A fitted model's guesses for known or invented materials:

K₄Ho₃BiSe₈ (space group R3̄m), V_Se⁰ center, Se-rich by ML-r²SCAN+rVV10 → formation energy E_f 3.70 eV
Sr₄AsSe₂Br (space group I4/mmm), V_As⁰ center, As-rich by ML-r²SCAN+rVV10 → formation energy E_f 4.10 eV
Sb₅AuS₈ (space group C2), V_S⁰ center, S-rich by ML-r²SCAN+rVV10 → formation energy E_f 0.96 eV
Nb₆Co₃C₃N₄ (space group I4̄2m), V_N⁰ center, N-rich by ML-DFT-r2SCAN → formation energy E_f 1.54 eV
Mn₇InN₂ (space group Fm3̄m), V_N⁰ center, N-rich by ML-DFT-r2SCAN → formation energy E_f 1.82 eV
LaAgHf₂ (space group P4/nmm), V_La⁰ center, La-rich by ML-r²SCAN+rVV10 → formation energy E_f 2.28 eV
Pt₁₇Ag₉ (space group Cm), V_Pt⁰ center, Pt-rich by ML-DFT-r2SCAN → formation energy E_f 0.33 eV
Y3ONSe2 (space group C2/m), neutral Y vacancy, Y-rich by ML-DFT-r2SCAN → formation energy E_f 9.38 eV
Na₆Y₄Cu₂Ag₃P₃S₂₀ (space group R3c), V_Ag⁰ center, Ag-rich by ML-r²SCAN+rVV10 → formation energy E_f 0.76 eV
Cd₄Ta₂O₉ (space group P3̄c1), V_O⁰ center, O-rich by ML-DFT-HSE06 → formation energy E_f 4.20 eV
Sc6BS5 (space group C2/m), neutral B vacancy, B-rich by ML-r²SCAN+rVV10 → formation energy E_f 2.04 eV
La₃Ir₃O₁₁ (space group Pn3̄), V_O⁰ center, O-rich by ML-DFT-r2SCAN → formation energy E_f 2.97 eV
PtIn₂Se₅ (space group R3̄m), V_Pt⁰ center, Pt-rich by ML-DFT-r2SCAN → formation energy E_f 3.19 eV
MnCr₂Se₄ (space group Fd3̄m), V_Se⁰ center, Se-rich by ML-DFT-r2SCAN → formation energy E_f 3.38 eV
Sc₂V₄Al₃C₃ (space group I4̄), Vac_C⁰ center, C-rich by ML-DFT-r2SCAN → formation energy E_f 2.33 eV
sodium bismuth sulfide (space group C2/c), V_S⁰ center, S-rich by ML-DFT-r2SCAN → formation energy E_f 1.95 eV
Hf3Ti2N6 (space group R-3m), neutral Hf vacancy, Hf-rich by ML-DFT-r2SCAN → formation energy E_f 3.47 eV
La3AlTe6 (space group Cmc21), neutral La vacancy, La-rich by ML-r²SCAN+rVV10 → formation energy E_f 6.79 eV
Cu3Au2As2 (space group Cmmm), neutral As vacancy, As-rich by ML-DFT-r2SCAN → formation energy E_f 0.72 eV
BaTi₄N₆ (space group Cmcm), V_N⁰ center, N-rich by ML-DFT-r2SCAN → formation energy E_f 1.44 eV
Y3MnSi6Sn2Ru3 (space group I-4m2), neutral Ru vacancy, Ru-rich by ML-DFT-r2SCAN → formation energy E_f 1.89 eV
MgSc₄Hf₃N₈ (space group C2/m), V_N⁰ center, N-rich by ML-DFT-r2SCAN → formation energy E_f 4.52 eV
Rh3GaSnSe2 (space group R-3m), neutral Se vacancy, Se-rich by ML-r²SCAN+rVV10 → formation energy E_f 2.73 eV
Ta₃C₂ (space group Pnma), V_Ta⁰ center, Ta-rich by ML-DFT-r2SCAN → formation energy E_f 3.35 eV